Machine-learning estimates, not calculations

## Sr(001) on Si3N4(0001) (α-silicon nitride structure)
surrogate r²SCAN+rVV10 results
remark: this method failed its lab check
separation work: 1.82 J/m^2

## Ni(111) on MgO(110) (rock salt structure)
surrogate r²SCAN+rVV10 results
remark: this method failed a lab check: a work of adhesion's change between two substrates
separation work: 1.94 J/m^2

## WN (0001) [P-6m2]/K₂Te (110) [Fm-3m]
surrogate r²SCAN+rVV10 results
remark: this method failed a lab check: work of separation
ideal work of separation (W_sep): 1.32 J/m^2

## Y₂BiO₂ (001) [I4/mmm]/WP₂ (010) [Cmc2₁]
surrogate r²SCAN+rVV10 results
ideal work of separation (W_sep): 2.35 J/m^2